Estimates, from a fitted model

# ML-estimated band gap [eV]; ML-estimated heat conductivity [W/(m K)]; ML-estimated formation enthalpy [eV/at.]; ML-estimated volume per atom [Å³ per atom]; ML-estimated coefficient of linear thermal expansion [10⁻⁶ K⁻¹]
Mg0.159Cd0.901Ag2.09Ge0.95S4 is 2.30 0.63 -0.47 23 5.7
Ba2YbSbS5 (space group Cmc21) is 1.91 0.8 -1.8 27 13
LiGa0.64Tl0.36Te2 is 1.16 1.3 -0.64 30 13
Pd(BrO3)2 is 1.83 3.1 -0.12 15.0 29
Cs2SnI5.81Br0.19 is 1.29 0.39 -1.1 44 40
K3Ta2SeS11 is 2.09 1.0 -0.9 25 27
Mn2Au5F21 is 2.32 1.3 -1.5 14.2 23
CaSi0.5Ge1.5O5 is 5.40 3.0 -2.6 11.6 8
Cs3Er2AlBi4S12 is 1.58 0.45 -1.2 28 18
NaV2PO10 is 2.24 2.1 -2.1 14.4 19
V2TePbO8 is 2.52 1.2 -1.9 13.8 12
Ba4Zn4As19 is 0.98 1.1 -0.52 26 13
K3GaP2 is 1.48 1.7 -0.57 30 27
Rb4Sn0.75I6Pb0.25 is 2.79 0.32 -1.3 46 39
BaCa3Co4O12 is 1.03 2.4 -2.0 11.5 12
Cs4O3 is 1.99 0.9 -1.2 28 27
TcGd3O8 is 2.17 1.9 -3.1 13.0 10
Ba2GaPSe5 (space group P21) is 2.19 0.66 -1.3 29 15
CsLi0.19W1.81O6 is 3.45 1.7 -2.3 15.7 13
Ag6AsSe5Br (space group F-43m) is 1.02 0.22 -0.18 24 19
Cu0.399Ag0.021Bi2Se3 is 0.63 0.65 -0.32 27 15
Mg3Ag2S4O12 is 4.87 1.5 -1.7 13.2 15
RbZn2B3O7 is 4.70 2.8 -2.4 13.0 13
Ba5As3S12Br is 2.36 0.8 -1.4 28 17
Te2N is 0.98 2.6 0.46 24 22
ZnSnP1.1As0.9 is 1.22 3.6 -0.28 24 7.4
Ba1.3792Eu0.3448H2.447Cl is 2.14 1.5 -1.3 20 20
LaMo0.95W0.05O3 is 0.84 4.5 -2.9 12.9 9
KSbOsSe4 is 0.92 1.2 -0.53 27 22
NbCuSe3 is 0.83 1.6 -0.69 22 11
AlSn is 0.59 27 0.01 24 13
Cs3Sb0.21Bi1.79Cl9 is 3.03 0.30 -1.6 33 35